Estimated by a model fitted to DFT

Calculations on a MgGeP₂(101)/PbZrO₃(001) stack with ML-estimated r2SCAN+rVV10 yield a work of separation of 1.22 J/m².
With ML-estimated r2SCAN+rVV10, we obtain for Pm-3m VRh3(110) on P63/mmc Zr(10-10) a work of separation of 5.62 J/m².
With ML-estimated r2SCAN+rVV10, we obtain for Fd-3m LaNi2(111) on Pm-3m Ti3AlN(111) a work of separation of 2.6 J/m².
With ML-estimated r2SCAN+rVV10, we obtain for an Al(100)/Ti₂O(011̄1) stack a work of separation of 2.58 J/m².
Calculations on Ni(001) bonded to Pd₂Si(101̄1) with ML-estimated r2SCAN+rVV10 (remark: this method has passed no lab check, and failed one on pairs that react) yield a work of separation of 3.45 J/m².
Calculations on a BaMg₂P₂(101̄1)/Mg₃Sb₂(101̄1) stack with ML-estimated r2SCAN+rVV10 yield a work of separation of 1.13 J/m².
Calculations on an YPt₃(111)/Mo₂N(001) stack with ML-estimated r2SCAN+rVV10 yield a work of separation of 3.3 J/m².
Calculations on Pb(001) bonded to ε-TaN-structured TaN(101̄1) with ML-estimated r2SCAN+rVV10 (remark: this method has passed no lab check, and failed one on pairs that react) yield a work of separation of 1.39 J/m².
With ML-estimated r2SCAN+rVV10, we obtain for a VFeSb(110)/KMgF₃(100) stack a work of separation of 0.54 J/m².
Calculations on a Sr₃SnO(100)/CoPt(100) stack with ML-estimated r2SCAN+rVV10 yield a work of separation of 2.78 J/m².
With ML-estimated r2SCAN+rVV10, we obtain for a 4H SiC(0001)A/OsP₂(010) stack a work of separation of 3.75 J/m².
Calculations on a TiGe₂(111)/Ti₂GaN(0001) stack with ML-estimated r2SCAN+rVV10 yield a work of separation of 3.8 J/m².
Calculations on P4/mbm Mo3B2(100) on P-1 Fe3Al2Si3(001) with ML-estimated r2SCAN+rVV10 (remark: this method failed a lab check: work of separation) yield a work of separation of 5.46 J/m².
With ML-estimated r2SCAN+rVV10, we obtain for Na(110) bonded to HfN(110) (remark: this method has passed no lab check, and failed one on pairs that react) a work of separation of 1.46 J/m².
Calculations on a TaIr₃(100)/FeP₂(101) stack with ML-estimated r2SCAN+rVV10 (remark: this method failed a lab check: work of separation) yield a work of separation of 5.1 J/m².
Calculations on a FePd(001)/YH₂(111) stack with ML-estimated r2SCAN+rVV10 yield a work of separation of 2.71 J/m².
With ML-estimated r2SCAN+rVV10, we obtain for a TmIn₃(100)/WC(101̄0) stack a work of separation of 3.1 J/m².
With ML-estimated r2SCAN+rVV10, we obtain for P-4m2 InGaP2(112) [zincblende (110)] on Fddd Ag2SO4(011) a work of separation of 1.29 J/m².
Calculations on a TaB₂(101̄2)/TiW(100) [bcc (100)] stack with ML-estimated r2SCAN+rVV10 yield a work of separation of 5.24 J/m².
With ML-estimated r2SCAN+rVV10, we obtain for Cmcm AgCuS(010) on Pm-3m CsCl(100) a work of separation of 0.47 J/m².
With ML-estimated r2SCAN+rVV10, we obtain for a LaMg₃(100)/HfRu(100) stack a work of separation of 4.03 J/m².
With ML-estimated r2SCAN+rVV10, we obtain for a HfIr₃(100)/SrS₂(112) stack (remark: this method failed a lab check: work of separation) a work of separation of 2.79 J/m².
With ML-estimated r2SCAN+rVV10, we obtain for a Ta₂C(0001)/4H SiC(0001)B stack (remark: this method failed a lab check: work of separation) a work of separation of 5.65 J/m².
Calculations on a V₃S(110)/Ni(100) stack with ML-estimated r2SCAN+rVV10 yield a work of separation of 3.61 J/m².